Machine-learning estimates, not calculations

monoclinic HfO2, Ti on Hf's site next to interstitial H by ML-HSE06 (remark: shallow levels aren't counted) => 0/-2 thermodynamic level (from VBM) 4.39 eV
HfZrO4 [Pc], Ti on Hf's site next to Zn on Zr's site, an ordered alloy by ML-predicted HSE06 (remark: shallow levels aren't counted) => 0/-1 level, VBM-referenced 1.12 eV
4H-SiC [P63mc], S_C substitutional defect in the first coordination shell of Na occupying one Si site by ML-estimated HSE06 (remark: shallow levels aren't counted) => position of the +2/+1 level above the VBM 0.04 eV
wurtzite AlN [P63mc], substitutional Nb on the Al site in the first coordination shell of Se occupying one N site by ML-predicted HSE06 (remark: shallow levels aren't counted) => +3/+2 level relative to the VBM 2.24 eV
hafnon, HfSiO4, La on Hf's site next to a vacancy of O by estimated HSE06 (remark: shallow levels aren't counted) => transition level above valence band (+1/-1) 3.8 eV
theta-Al2O3, gallium in place of one aluminum atom next to substitutional nitrogen on the oxygen sublattice by surrogate HSE06 (remark: shallow levels aren't counted) => energy of the 0/-1 transition above the valence band top 2.53 eV
wurtzite GaN, Y_Ga-V_Ga pair by ML-predicted HSE06 (remark: shallow levels aren't counted) => 0/-1 charge-state transition energy above the VBM 1.46 eV